{"formula": "Ir2MoGe", "sg": "I4/mmm", "case": "(101) surface", "xc": "ML-DFT-r2SCAN", "WF [eV]": 4.9}
{"formula": "SrAu₃Mn₂", "sg": "P1̄", "xc": "ML-DFT-HSE06", "estimated band gap [eV]": 0.0}
{"formula": "TiSi₂ (titanium disilicide)", "sg": "Fddd", "case": "(311) surface plane", "xc": "ML-BEEF-vdW, on RPBE's structures", "ΔE_OH* (BEEF-vdW) [eV]": -1.4}
{"formula": "Cl₂AuGa₂", "sg": "P4/mbm", "xc": "ML-DFT-r2SCAN", "E_f [eV atom⁻¹]": -0.6}
{"formula": "junction between AlP and Mg₀.₆₂₅Zn₀.₃₇₅Se (substrate: Al₀.₁₈₇₅Ga₀.₈₁₂₅P(001))", "xc": "ML-HSE06 + SOC", "remark": "this method failed a lab check", "band offset CBM(Zn₀.₃₇₅Mg₀.₆₂₅Se) − CBM(AlP) [eV]": 0.3}
{"formula": "Rb3Rh2I9", "sg": "R-3c", "xc": "ML-DFT-r2SCAN", "E_f [eV atom⁻¹]": -0.9}
{"formula": "SrNiF₆", "sg": "R3̄m", "case": "Li-for-Sr substitution (Li_Sr)", "xc": "ML-r2SCAN with HSE06 band edges", "remark": "further charges may be stable", "charge-state transition level (0/-) referenced to the VBM [eV]": 1.1}
{"formula": "Sr3ScInSb4", "sg": "P212121", "xc": "ML-DFT-r2SCAN", "lattice contribution to the thermal conductivity at 300 K (directional average, single isotope per element, r2SCAN + BTE) [W/m-K]": 1.1}
{"formula": "HoC₂Cl₂F₅", "sg": "P3̄", "case": "at T = 300 K", "xc": "ML-r2SCAN+rVV10", "lattice thermal conductivity without isotope scattering [W/m-K]": 0.9}
{"formula": "BiS2", "sg": "P21/c", "case": "at 300 K", "xc": "ML-DFT-r2SCAN", "lattice thermal conductivity without isotope scattering [W/m-K]": 1.3}
{"formula": "hexagonal Zr(0001) contact on cubic In₂O₃(110)", "xc": "ML-r2SCAN+rVV10 with HSE06 band edges", "remark": "this method failed a lab check", "ΦBn [eV]": -0.6}
{"formula": "SrIn₂S₄ (strontium thioindate)", "sg": "Fddd", "case": "O-for-S substitution (O_S)", "xc": "ML-DFT-HSE06", "remark": "further charges may be stable", "charge-state transition level (0/-) referenced to the VBM [eV]": 3.3}